Predictions of a model fitted to DFT

[ML-r2SCAN] Na2ZnInF7 (sodium zinc indium fluoride) (Pnma, #62): m_e* (DOS) = 0.55 m₀
[ML-r²SCAN+rVV10] Cs2Nb3SeCl13 (P-1): m_e* (DOS) = 9.8 m₀
[ML-r²SCAN+rVV10] CsTl7At4F4 (P2221, #17): m_e* (DOS) = 0.73 m₀
[ML-r2SCAN] GaMoN3 (C2/c): m_e* (DOS) = 2.10 m₀
[ML-r2SCAN] MgC(SO4)3 (R3c, #161): m_e* (DOS) = 4.2 m₀
[ML-r2SCAN] Fr2KAl3AgF15 (P3m1): m_e* (DOS) = 16.4 m₀
[ML-r²SCAN+rVV10] Sr15Ge3PbSe16S3 (I4, #79): m_e* (DOS) = 0.98 m₀
[ML-r²SCAN+rVV10] C24H22Si2MnN6O2 (P-1, #2): m_e* (DOS) = 6.4 m₀
[ML-r2SCAN] Hg4O(AsO4)2 (P21/c, #14): m_e* (DOS) = 0.30 m₀
[ML-r2SCAN] Be2AmSi2O7 (Pmn21, #31): m_e* (DOS) = 0.34 m₀
[ML-r2SCAN] Gd3OAsSe2 (P-6m2, #187): m_e* (DOS) = 1.01 m₀
[ML-r²SCAN+U+rVV10] (NH4)2Mg(NH3)F5 (P42mc, #105): m_e* (DOS) = 0.53 m₀
[ML-r²SCAN+rVV10] Ga2O5 (C2/m): m_e* (DOS) = 1.40 m₀
[ML-r2SCAN] MgW2O7 (magnesium tungsten oxide) (P21, #4): m_e* (DOS) = 4.1 m₀
[ML-r2SCAN] Gd2O2(TeO4) (C2/c, #15): m_e* (DOS) = 0.59 m₀
[ML-r²SCAN+U] Ca2AlMoO6 (calcium aluminum molybdenum oxide) (I4/mmm, #139): m_e* (DOS) = 2.56 m₀